Calculated results with some random noise added

Zn substituting for Al beside substitutional N on the O sublattice in α-Al2O3 was studied in approximate HSE06 (remark: N_O–Zn_Al(+4) may not be converged; N_O(+4) may not be converged), where its Fermi-level-dependent binding energy at the valence band's top equals 1.17 eV.
The In-on-Hf substitution and Ta on the Hf sublattice side by side in monoclinic HfO2 in P21/c was studied in approximate HSE06, where its ε(0/-1) − E_V equals 4.87 eV.
A complex of a C_Si substitution and P in place of one Si atom in 3C-SiC in F-43m was studied in approximate HSE06, where its binding energy (positive if they attract) (Fermi level at the valence band's top) equals -0.15 eV.